To the reader: each result here is what a machine-learned model estimates the named functional would give, not a calculation or measurement. Some random noise has been added.

The table lists the surrogate HSE sequential binding energy (energy with which the preformed neutral cluster holds one further neutral interstitial) for Au at an interstitial site held at the Sn2V complex in diamond-cubic Ge (Fd-3m) as about 3.4 eV.
Surrogate HSE predicts the pairing energy (neutral defects, positive = bound) for Nb on B's site next to interstitial Ru in BN (F-43m) to be about 0.98 eV.
Estimated interfacial dopant segregation energy for Bi at a site normally held by Si at the interface that Si(100) forms with NbGe2 (remark: an idealized interface) (surrogate r²SCAN): about -1.24 eV.
The value we adopt for the surrogate r²SCAN dopant segregation energy of the TaIr3/Si(110) interface with As substituting for Si (remark: an idealized interface) is about -0.6 eV.
Our surrogate r²SCAN estimate of the work of separation (relaxed, with the impurity staying on whichever surface gives the lower energy) for a layer of Ni(111) on a substrate of NiGe(210) with Zr impurities at 1.2e15 cm⁻² sandwiched between them (remark: not checked against measurements) is 3.3 J/m².
Q: What is the surrogate HSE overall cluster binding energy (all species neutral, positive when more stable than the fully separated parts) for the Al4V complex in diamond-cubic Ge (Fd-3m)? A: 2.4 eV.
For an extra Ta atom between lattice sites at an interface site in the La (fcc)/Ge(110) stack (remark: an idealized interface), the segregation energy expected from surrogate r²SCAN is -2.82 eV.
Applied to Cu(111) deposited over 5.1 H atoms per square nanometre on Sr-ended SrMoO3(001) (remark: this method has passed no lab check, and failed one on pairs that react), surrogate r2SCAN+rVV10 gives the interfacial work of separation as 1.26 J/m².
